Estimates, from a fitted model

For each compound: ML-estimated Debye temperature [K]; ML-estimated volume per atom [Å³]; ML-estimated highest optical phonon frequency [cm⁻¹]
CuNbPtZr is 223 16.51 230
Zr2Ni0.68Fe0.32 is 228 18.73 210
O4RhPb2 is 219 15.17 610
NbTlFe is 261 17.21 250
Tb4Ti3Al12Si16 is 487 17.42 430
TmB2Os is 431 12.14 690
CoIrB is 387 10.21 540
Cr1.47Fe0.53GeC is 492 11.09 640
trigonal Sn2Te6Mn3 (P-31c) is 149 28.6 200
CeCd2 is 181 25.9 140
Nb3InTe6 is 189 27.4 270
Nb8Zn3Fe6Co8Si20 is 537 13.08 480
SrBi2 is 148 33.4 120
YRe2SiIn is 288 18.49 380
Ba2SrMn16 is 286 18.16 280
Lu6Sc2ZnO13 is 417 13.25 700
LuAl2Zn5 is 365 16.65 310
LaGa2Au3 is 202 19.79 190
Fe0.78Ni0.22 is 397 12.07 290
Mn2Sb0.93Si0.07 is 244 17.51 270
Rb2Tb6Cu3Sb2O16 is 375 13.89 720
MnCoGe0.97Si0.03Rh is 360 12.82 270
Sc2TaMo5 is 358 17.34 310
Mn0.8Co0.2Se0.963 is 205 22.7 240